Ru(0001)/TeO₂(101) by ML-r²SCAN+rVV10 with HSE06 band edges => electron injection barrier 1.83 eV
Au(111)/LiF(110) by ML-r²SCAN+rVV10 with HSE06 band edges => electron injection barrier 6.57 eV
NiAl(110)/BaO-terminated BaTiO₃(001) by ML-r²SCAN+rVV10 with HSE06 band edges => electron injection barrier 0.48 eV
Au(001)/WO₃(001) by ML-r²SCAN+rVV10 with HSE06 band edges => electron injection barrier 0.38 eV
Fe(110)/Al₂SiO₅(101) by ML-r²SCAN+rVV10 with HSE06 band edges => electron injection barrier 2.75 eV
Hf(0001)/MgO(001) by ML-r²SCAN+rVV10 with HSE06 band edges => electron injection barrier 2.38 eV
Fe(110)/NaTaO₃(001) by ML-r²SCAN+rVV10 with HSE06 band edges => electron injection barrier 0.15 eV
Pb(111)/Y₂O₃(110) by ML-r²SCAN+rVV10 with HSE06 band edges => electron injection barrier 2.36 eV
Cu(001)/Y₂O₃(110) by ML-r²SCAN+rVV10 with HSE06 band edges => electron injection barrier 2.30 eV
Ni(111) on LiTaO3(10−10) (lithium niobate structure) by ML-r²SCAN+rVV10 with HSE06 band edges => electron injection barrier 1.57 eV
Sb(0001)/LaScO₃(100) by ML-r²SCAN+rVV10 with HSE06 band edges => electron injection barrier 3.17 eV
Pb(111)/HfSiO₄(101) by ML-r²SCAN+rVV10 with HSE06 band edges => electron injection barrier 3.57 eV